Calculated results with some random noise added

According to approximate HSE, a tungsten–hydrogen defect pair (W_Hf–H_i) in HfZrO4 (hafnium zirconium oxide) in #7 (long-range-ordered alloy) has a transition level above valence band (+1/0) of 4.03 eV.

At the approximate HSE level, an aluminum–germanium defect pair (Al_Y–Ge_Y) in cubic Y2O3 in #206 (remark: some electrons of Al_Y–Ge_Y(-3) may be the host's own) shows a transition level above valence band (-1/-3) of 5.69 eV.

At the approximate HSE level, a calcium–vacancy defect pair (Ca_Al–Va_O) in corundum (Al2O3) (remark: at or just beyond a band edge in HSE06) shows a transition level above valence band (-1/-2) of 8.06 eV.

According to approximate HSE, Li on Al's site next to Ti on Al's site in wurtzite AlN in P63mc has a transition level above valence band (0/-1) of 1.1 eV.

At the approximate HSE level, Sn on Hf's site next to interstitial F in monoclinic HfO2 in P21/c (remark: Sn_Hf–F_i can rearrange into a lower defect) shows a transition level above valence band (0/-1) of 1.32 eV.

According to approximate HSE, a silicon–vacancy defect pair (Si_B–Va_N) in BN in #216 has a transition level above valence band (-1/-2) of 4.94 eV.

According to approximate HSE, Mg on Ge's site in α-quartz GeO2 in P3121 has a transition level above valence band (-1/-2) of 2.98 eV.

At the approximate HSE level, a gallium–phosphorus defect pair (Ga_Si–P_Si) in low quartz (SiO2) (remark: the host may rearrange around Ga_Si–P_Si(-2)) shows a transition level above valence band (0/-2) of 6.62 eV.

At the approximate HSE level, a chlorine–magnesium defect pair (Cl_O–Mg_Ga) in beta-Ga2O3 in #12 shows a transition level above valence band (+1/0) of 0.57 eV.

At the approximate HSE level, a zinc–zinc defect pair (Zn_Sn–Zn_Sn) in rutile SnO2 (remark: the host may rearrange around Zn_Sn–Zn_Sn(-1); the host may rearrange around Zn_Sn–Zn_Sn(-2)) shows a transition level above valence band (-1/-2) of 1.87 eV.

According to approximate HSE, an aluminum–silicon defect pair (Al_Si–Si_i) in Si (remark: Al_Si–Si_i(+2) has rearranged away from the named sites; Al_Si–Si_i(+1) has rearranged away from the named sites) has a transition level above valence band (+2/+1) of 0.38 eV.

At the approximate HSE level, Cl on C's site next to interstitial H in 4H-SiC in P63mc shows a transition level above valence band (0/-1) of 2.97 eV.

According to approximate HSE, a scandium–silicon defect pair (Sc_Zr–Si_Zr) in monoclinic ZrO2 (remark: some electrons of Sc_Zr–Si_Zr(-2) may be the host's own) has a transition level above valence band (-1/-2) of 4.83 eV.

According to approximate HSE, an arsenic–magnesium defect pair (As_C–Mg_C) in cubic diamond (C) has a transition level above valence band (0/-1) of 3.18 eV.

At the approximate HSE level, zinc incorporated on the indium sublattice (Zn_In) in bixbyite In2O3 shows a transition level above valence band (0/-1) of 0.95 eV.

According to approximate HSE, an oxygen–vacancy defect pair (O_N–Va_N) in GaN (gallium nitride) has a transition level above valence band (+4/+2) of -0.26 eV.

At the approximate HSE level, a selenium–silicon defect pair (Se_As–Si_Ga) in GaAs (gallium arsenide) shows a transition level above valence band (+2/0) of 0.35 eV.

According to approximate HSE, a cadmium–cadmium defect pair (Cd_In–Cd_In) in InP (indium phosphide) has a transition level above valence band (-1/-2) of 0.2 eV.

According to approximate HSE, a vacancy of Si next to interstitial F in zinc-blende SiGe in F-43m (an ordered alloy) (remark: v_Si–F_i(0) can rearrange into a lower defect; v_Si–F_i(-1) can rearrange into a lower defect) has a transition level above valence band (0/-1) of 0.26 eV.